Predictions of a model fitted to DFT for materials that may not exist (not calculations).

Au2GeP2 in P222 / ML-r²SCAN / bandwidth of hyperbolic dispersion 0.000 eV
monoclinic La6CdSe5 in C2/m / ML-r2SCAN+rVV10 / bandwidth of hyperbolic dispersion 0.000 eV
Y3Al2Ga2 in Immm / ML-r²SCAN / bandwidth of hyperbolic dispersion 0.000 eV
tetragonal HfPdPt6 in P4/mmm / ML-r²SCAN / bandwidth of hyperbolic dispersion 0.000 eV
La13Al6S2I9 in P1 / ML-r2SCAN+rVV10 / bandwidth of hyperbolic dispersion 0.000 eV
orthorhombic PtCuAuZn in Pmmm / ML-r²SCAN / bandwidth of hyperbolic dispersion 0.000 eV
tetragonal Sc2PtIn8 in P4/mmm / ML-r²SCAN / bandwidth of hyperbolic dispersion 0.000 eV
Y2Tc3Ga in R-3m / ML-r²SCAN / bandwidth of hyperbolic dispersion 0.000 eV